{"compound": "Be4Ga2S7TeZn", "space_group": "P-3m1, no. 164", "system": "tellurium antisite on the sulfur site, at the allowed chemical potentials that minimize its formation energy", "method": "ML-r2SCAN+rVV10 with HSE06 band edges", "remark": "further charges may be stable", "defect formation energy E^f for a mid-gap Fermi level [eV]": 0.19}
{"compound": "ZrWO5", "space_group": "C2/c", "method": "ML-r2SCANh", "high-frequency dielectric constant": 3.64}
{"compound": "SrCl2·6H2O", "space_group": "P321, no. 150", "method": "ML-HSE06", "high-frequency dielectric constant": 2.34}
{"compound": "YS on β-Ga2O3(100)", "method": "ML-r2SCAN", "interfacial energy σ [J/m²]": -3.15}
{"compound": "AgBa2Ga4Rh", "space_group": "Amm2, no. 38", "method": "ML-r2SCAN", "plasma frequency ω_p [eV]": 3.60}
{"compound": "(102)-oriented Ba3Bi4Zn2 surface", "space_group": "P4/mmm, no. 123", "method": "ML-r2SCAN+rVV10", "work function [eV]": 3.48}
{"compound": "MgF2(101)/BaZrO3(100) heterointerface", "method": "ML-r2SCAN+rVV10 with HSE06 band edges", "ΔE_v (MgF2 relative to BaZrO3) [eV]": -3.02}
{"compound": "Sb3ScO7", "space_group": "C2221", "method": "ML-r2SCAN+U", "electron band mass [mₑ]": 1.07}